1. (In2O3)0.37(HfO2)0.342(SnO2)0.288 glass: ML-r2SCAN+rVV10 (remark: a learned potential made the glass) volumetric mass density 7.48 g/cc
2. (B2O3)0.493(HfO2)0.328(GeO2)0.179 glass: ML-r2SCAN+rVV10 (remark: a learned potential made the glass) volumetric mass density 3.98 g/cc
3. In30As38Te24Se8 glass: ML-r2SCAN+rVV10 (remark: a learned potential made the glass) volumetric mass density 5.69 g/cc
4. Co69Mo11B20 glass: ML-r²SCAN (remark: a learned potential made the glass) volumetric mass density 8.64 g/cc
5. amorphous Al71La16Ti13 oxide: ML-r2SCAN+rVV10 (remark: a learned potential made the glass) volumetric mass density 3.94 g/cc
6. Zr45Al27Cu19Ta9 glass: ML-r²SCAN (remark: a learned potential made the glass) volumetric mass density 6.83 g/cc
7. amorphous Si52Co30B18: ML-r²SCAN (remark: a learned potential made the glass) volumetric mass density 5.15 g/cc
8. (ZnO)0.78(Ga2O3)0.146(In2O3)0.073 glass: ML-r2SCAN+rVV10 (remark: a learned potential made the glass) volumetric mass density 5.64 g/cc